Estimates for ideal, clean interfaces

According to estimated r2SCAN+rVV10, Pm-3m LaMg(100) on P63/mmc Co(10-10) has a work per unit area to separate the interface into two free surfaces of 3.48 J/m².
According to estimated r2SCAN+rVV10, tetragonal LaOCl (001) on top of tetragonal MnO₂ (100) has a work per unit area to separate the interface into two free surfaces of 0.35 J/m².
According to estimated r2SCAN+rVV10, C40 TaGe₂ (10-10) on top of orthorhombic AgCuS (010) (remark: this method failed a lab check: work of separation) has a work per unit area to separate the interface into two free surfaces of 1.84 J/m².
According to estimated r2SCAN+rVV10, hexagonal TiB₂ (10-11) on top of C15 YNi₂ (111) has a work per unit area to separate the interface into two free surfaces of 3.5 J/m².
According to estimated r2SCAN+rVV10, fcc Pb (111) on top of rock-salt TbTe (100) has a work per unit area to separate the interface into two free surfaces of 0.72 J/m².
According to estimated r2SCAN+rVV10, Al (111)/LiYF₄ (101) (remark: this method failed a lab check: a work of adhesion's change between two substrates) has a reversible work per unit area to separate the interface into two free surfaces of 0.39 J/m².
According to estimated r2SCAN+rVV10, tetragonal Ti₄O₅ (100) on top of rock-salt ThP (100) has a work per unit area to separate the interface into two free surfaces of 1.68 J/m².
At the estimated r2SCAN+rVV10 level, R-3m MoB2(10-14) on I4/mmm K2MgH4(001) (remark: this method failed a lab check: work of separation) shows a work per unit area to separate the interface into two free surfaces of 0.87 J/m².
According to estimated r2SCAN+rVV10, tetragonal WSi₂ (110) on top of rhombohedral KLaTe₂ (0001) (remark: this method failed a lab check: work of separation) has a work per unit area to separate the interface into two free surfaces of 0.35 J/m².
At the estimated r2SCAN+rVV10 level, hexagonal Sr (10-10) on top of orthorhombic NiGe (011) shows a work per unit area to separate the interface into two free surfaces of 2.22 J/m².
At the estimated r2SCAN+rVV10 level, rhombohedral LaCuO₃ (11-20) on top of orthorhombic ScSi (010) shows a work per unit area to separate the interface into two free surfaces of 4.04 J/m².
According to estimated r2SCAN+rVV10, Fm-3m Cu(100) on P-421m BaSe3(100) (remark: this method failed a lab check: work of separation) has a work per unit area to separate the interface into two free surfaces of 1.88 J/m².
According to estimated r2SCAN+rVV10, tetragonal TeO₂ (101) on top of monoclinic ZnWO₄ (010) has a work per unit area to separate the interface into two free surfaces of 0.57 J/m².
At the estimated r2SCAN+rVV10 level, trigonal PtS₂ (0001) on top of hexagonal MoS₂ (0001) shows a work per unit area to separate the interface into two free surfaces of 0.28 J/m².
At the estimated r2SCAN+rVV10 level, cubic ZrO₂ (111) on top of orthorhombic LaAsTe (101) shows a work per unit area to separate the interface into two free surfaces of 0.64 J/m².
According to estimated r2SCAN+rVV10, Al₃Sc (111)/Bi₂O₃ (010) (remark: this method failed a lab check: a work of adhesion's change between two substrates) has a reversible work per unit area to separate the interface into two free surfaces of 1.2 J/m².